Calculated results with some random noise added

We ran approximate HSE06 on a vacant Si site beside a C atom occupying a Si site in 4H-SiC (remark: C_Si–v_Si can rearrange into a lower defect) and found that its position of the -2/-3 level above the VBM is 3.12 eV.

When Ga on Hf's site next to Ta on Hf's site in Hf0.5Zr0.5O2 in hafnia's polar orthorhombic form, with Hf and Zr in alternate (001) planes is calculated with approximate HSE06 (remark: some electrons of Ga_Hf–Ta_Hf(-4) may be the host's own; some electrons of Ga_Hf–Ta_Hf(-5) may be the host's own; Ga_Hf–Ta_Hf(-5) may not be converged; the host may rearrange around Ga_Hf–Ta_Hf(-5); the host may rearrange around Ga_Hf–Ta_Hf(-4)), the location of ε(-4/-5) above the valence band edge is 5.39 eV.

When Zn in place of one Sn atom beside a Nb atom occupying a Sn site in rutile SnO2 [P42/mnm] is calculated with approximate HSE06, the +1/0 ionization level above the VBM is 0.08 eV.

When Li on Mg's site next to N on O's site in MgO [Fm-3m] is calculated with approximate HSE06, the +3/0 level relative to the VBM is 1.26 eV.

When the nearest-neighbour pair of In substituting for Ga and a vacancy left by a missing O atom in β-Ga2O3 is calculated with approximate HSE06, the thermodynamic +2/0 level above the valence band is 3.03 eV.

When a V_La vacancy in hexagonal La2O3 is calculated with approximate HSE06 (remark: the host may rearrange around v_La(-1)), the ε(-1/-3) above the valence band maximum is 1.74 eV.

We ran approximate HSE06 on the 1NN complex of the O vacancy with the H_i defect in monoclinic ZrO2 (remark: the atom fills the vacancy) and found that its transition level for +1/0 relative to the VBM is 5.07 eV.

When Al on Hf's site next to S on O's site in monoclinic HfO2 is calculated with approximate HSE06 (remark: Al_Hf–S_O(+7) has rearranged away from the named sites; the host may rearrange around Al_Hf–S_O(+7); Al_Hf–S_O(+7) may not be converged; the host may rearrange around Al_Hf–S_O(+5); Al_Hf–S_O(+5) may not be converged; a level of Al_Hf–S_O may be missing), the (+7/+5) level measured from the valence band maximum is 0.83 eV.

When a vacant P site paired with a vacancy left by a missing Ga atom at nearest-neighbour distance in zinc-blende GaP [F-43m] is calculated with approximate HSE06, the transition level above valence band (0/-2) is 1.34 eV.

When a single N atom replacing O directly beside the Hf-on-In substitution in bixbyite In2O3 is calculated with approximate HSE06, the +2/+1 level relative to the VBM is 1.23 eV.

When a nearest-neighbor pair of interstitial H and interstitial C in diamond is calculated with approximate HSE06, the transition level above valence band (+1/0) is 1.25 eV.

We ran approximate HSE06 on Sn replacing a Si atom paired with substitutional Zn on the Si sublattice in silicon and found that its transition level above valence band (0/-1) is 0.58 eV.

When a single Al vacancy directly beside substitutional Ca on the Al site in α-Al2O3 is calculated with approximate HSE06 (remark: Ca_Al–v_Al(0) can rearrange into a lower defect; Ca_Al–v_Al(-1) can rearrange into a lower defect; Ca_Al–v_Al can rearrange into a lower defect), the thermodynamic 0/-1 level above the valence band is 1.45 eV.

When the Cu_Ga-Li_i complex in zinc-blende GaAs is calculated with approximate HSE06, the ε(0/-1) − E_V is -0.21 eV.

We ran approximate HSE06 on La on Hf's site next to Si on Hf's site in hafnon, HfSiO4 and found that its ε(-2/-3) − E_V is 5.68 eV.

When a complex of substitutional O on the S sublattice and a missing Mo atom in 2H-MoS2 [P63/mmc] is calculated with approximate HSE06, the E(-1/-2) − E_VBM is 0.65 eV.